Machine-learned estimates follow: all values approximate what the named method would give, and none is a calculation or measurement. Some random noise has been added.

[estimated r2SCAN+rVV10] The relaxed adhesion energy (work per area to split the interface, minimized over which surface keeps the impurity) for a film of Cu(001) on CrB-type TaB(111) with 1.2e15 atoms/cm² of C at the interface (remark: this method has passed no lab check, and failed one on pairs that react) is about 2.31 J/m2.
Estimated HSE06 neutral complex binding energy for a complex of Bi at a site normally held by Ge and a single Sc atom replacing Ge at nearest-neighbour separation in SiGe, ordered as zinc blende (the real alloy is random): 1.3 eV.
In estimated HSE06, the neutral binding energy (referenced to the two isolated neutral defects, positive if pairing is favoured) associated with N at a site normally held by Si in the first coordination shell of a single Ag atom replacing Si in silicon is 2.21 eV.
As for Pt(111) on pseudobrookite-type Ta3N5(110) with an amount of Al equivalent to 0.81 ML between them (remark: not checked against measurements), the relaxed work of separation (cost per unit area of detaching the film, with the impurity on the more favourable face) with estimated r2SCAN comes out at 1.7 J/m2.
Estimated r2SCAN | interstitial Al at the Sr/Si(110) interface (remark: an idealized interface) | segregation energy (dopant energy at the best interface site minus that inside the semiconductor) | -2.65 eV
If estimated r2SCAN is used for the SrSi/Ge(001) interface with substitutional Sn on the Ge site (remark: an idealized interface), the resulting interfacial segregation energy (energy at the preferred interface site, taking the semiconductor interior as zero) is -0.8 eV.
We consider the Cr(110)-on-FeB-type TiB(101) interface carrying H at 2/3 monolayer coverage (remark: not checked against measurements), for which the estimated r2SCAN work of adhesion (energy per area to part the interface into relaxed surfaces, leaving the impurity where the energy is lower) is 2.3 J/m2.
The estimated r2SCAN+rVV10 functional places the relaxed separation energy per unit area for the Rh(001)/B-ended NbB2(0001) (aluminium diboride structure) junction incorporating a sheet density of 1.0e15 Mg atoms per cm² (remark: this method has passed no lab check, and failed one on pairs that react) at 3.5 J/m2.
